The numbers that follow are not calculations or measurements: all are machine-learned estimates of what the specified method would give. Some random noise has been added.

The ML-HSE06 prediction for the incremental interstitial binding energy of Zr at an interstitial site held at a vacancy whose nearest neighbours include two Sn in silicon (remark: all defects neutral) is 1.73 eV.
We consider vanadium at an interstitial site directly beside interstitial Pt in SiGe, ordered as zinc blende (the real alloy is random), for which the ML-HSE06 neutral-state binding energy is 1.0 eV.
Applied to SiGe, ordered as zinc blende (the real alloy is random) with the F_Si substitutional defect sitting right next to a single Pd atom replacing Ge, ML-HSE06 gives the binding energy (cost of moving the two defects far apart, all species neutral) as 1.91 eV.
Question: For the vacancy-centred NAl2V cluster in silicon, what is the total binding energy (neutral cluster relative to all its separate neutral parts, positive if bound) in ML-HSE06? Answer: 4.6 eV.
In ML-HSE06, the incremental interstitial binding energy associated with silicon containing Li at an interstitial site attached to the vacancy-dopant cluster Sb2V (remark: all defects neutral) is 1.7 eV.
With exchange and correlation described by ML-HSE06, the neutral binding energy (referenced to the two isolated neutral defects, positive if pairing is favoured) for the 1NN complex of the Ta interstitial with one B atom in place of a host Si atom in Si is 2.2 eV.
The ML-HSE06 number for the neutral-state binding energy of a complex of Br substituting for Si and the N interstitial at nearest-neighbour separation in silicon is 1.7 eV.
Modelling the 1NN complex of Zn at a site normally held by Si with substitutional vanadium in Si (Fd-3m) with ML-HSE06, one finds that the binding energy (cost of moving the two defects far apart, all species neutral) is 1.72 eV.
Result for a complex of Hf occupying one Si site and substitutional Re on the Si site at nearest-neighbour separation in Si, ML-HSE06 level, neutral-pair binding energy: about 1.69 eV.
In the case of substitutional B on the Ge site adjacent to Be at a site normally held by Ge in SiGe, ordered as zinc blende (the real alloy is random), the neutral-pair binding energy from ML-HSE06 is 0.0 eV.
At the ML-HSE06 level, the pair binding energy (energy of the isolated neutral defects minus that of the neutral pair) for the F-on-Ge substitution and Ba on the Si sublattice on neighbouring sites in SiGe, ordered as zinc blende (the real alloy is random) is 3.7 eV.
The full dissociation energy (cost of separating the cluster into a vacancy and individual dopants, all neutral) for a dopant-vacancy complex of composition C4V in germanium, according to ML-HSE06, is 1.18 eV.
What does ML-HSE06 give for the defect-defect binding energy of a pair of adjacent defects in SiGe comprising the W interstitial and the Hf interstitial (remark: all defects neutral)? 1.4 eV.
In ML-HSE06, the neutral binding energy (referenced to the two isolated neutral defects, positive if pairing is favoured) associated with a pair of adjacent defects in SiGe, ordered as zinc blende (the real alloy is random) comprising one Co atom in an interstitial position and an interstitial Pd atom is 0.9 eV.
If you need the binding energy for a defect pair in SiGe, ordered as zinc blende (the real alloy is random) with a single N interstitial next to one Ag atom in an interstitial position (remark: all defects neutral), ML-HSE06 gives about 1.33 eV.
The defect-pair binding energy (all species neutral, positive for attraction) for interstitial Al with B occupying one Ge site as its nearest neighbour in SiGe (F-43m), according to ML-HSE06, is about 1.3 eV.
